Estimated by a model fitted to DFT

formula  theory  remark  work of separation [J/m²]
MgAs4(100) covered by BeTe(110)  ML-predicted r2SCAN+rVV10  -  0.58
Si(110) covered by HfMo2(111)  ML-predicted r2SCAN+rVV10  this method failed a lab check: work of separation  4.32
La3TaO7(100) covered by SiO2(001) [P4_32_12]  ML-predicted r2SCAN+rVV10  -  2.47
Hf3AlN(001) covered by PdCoO2(0001)  ML-predicted r2SCAN+rVV10  -  5.35
Ir(111) on anatase-type TiO2(001)  ML-predicted r2SCAN+rVV10  this method failed a lab check: a work of adhesion's change between two substrates  1.34
Bi2O2Se(103) covered by CrB(010)  ML-predicted r2SCAN+rVV10  this method failed a lab check: work of separation  2.37
tetragonal YSi2(001) covered by WB(112)  ML-predicted r2SCAN+rVV10  -  2.8
ScAuSn(100) covered by HfN(100)  ML-predicted r2SCAN+rVV10  this method failed a lab check: work of separation  1.71
YGe3(010) covered by NbSb2(20-1)  ML-predicted r2SCAN+rVV10  -  2.01
ErMg(100) covered by hexagonal Co(0001)  ML-predicted r2SCAN+rVV10  -  3.26
Tl2O(0001) covered by Hf2Te(001)  ML-predicted r2SCAN+rVV10  this method failed a lab check: work of separation  0.61
Sn(100) on TiAl-terminated Ti3AlN(111)  ML-predicted r2SCAN+rVV10  this method has passed no lab check, and failed one on pairs that react  2.65
Cu3Al(100) covered by V2AlC(0001)  ML-predicted r2SCAN+rVV10  -  4.21
K2PdCl6(111) covered by Ba3Nb2O8(0001)  ML-predicted r2SCAN+rVV10  -  0.41
P4/mbm Ta3B2(100) on P42/mnm MgF2(110)  ML-predicted r2SCAN+rVV10  this method failed a lab check: work of separation  0.86
Cr5B3(112) covered by Ta2Si(101)  ML-predicted r2SCAN+rVV10  -  5.19
ThOSe(001) covered by CoCr2O4(100)  ML-predicted r2SCAN+rVV10  -  1.76
Ta(110) on Y2Si2O7(110)  ML-predicted r2SCAN+rVV10  this method failed a lab check: a work of adhesion's change between two substrates  1.64
PtSi(100) covered by HfSiS(001)  ML-predicted r2SCAN+rVV10  -  0.75
LaPt2(110) covered by Hf5Si3(10-10)  ML-predicted r2SCAN+rVV10  -  4.29
PtSe2(0001) covered by MoSi2(101)  ML-predicted r2SCAN+rVV10  -  0.85
Al(100) covered by YGe(010)  ML-predicted r2SCAN+rVV10  -  1.91
FeAl6(001) covered by Ba3SnO(111)  ML-predicted r2SCAN+rVV10  -  1.7
V3Ge(100) covered by SrNb4O6(001)  ML-predicted r2SCAN+rVV10  -  1.97
Sb(0001) on SrO(110)  ML-predicted r2SCAN+rVV10  this method failed a lab check: a work of adhesion's change between two substrates  0.72
I4/mmm WSi2(101) on P63/mmc Sc2O2S(0001)  ML-predicted r2SCAN+rVV10  this method failed a lab check: work of separation  0.85
Ba2PbO4(112) covered by WP2(010)  ML-predicted r2SCAN+rVV10  this method failed a lab check: work of separation  1.46
Dy(10-11) covered by BaAg5(10-10)  ML-predicted r2SCAN+rVV10  -  2.18
MnAl(001) covered by AuSn4(001)  ML-predicted r2SCAN+rVV10  -  2.25
Cd(0001) on SrMoO4(001)  ML-predicted r2SCAN+rVV10  this method failed a lab check: a work of adhesion's change between two substrates  0.38
SmSF(001) covered by SrNbO3(010)  ML-predicted r2SCAN+rVV10  this method failed a lab check: work of separation  1.86
t-HfO2(100) covered by TiAl3(112)  ML-predicted r2SCAN+rVV10  this method failed a lab check: work of separation  1.41